Rough figures, taken from calculations and perturbed at random

monoclinic HfO2, +1 state of interstitially diffusing Ag | approximate HSE06 | diffusion barrier (in all three dimensions): 2.26 eV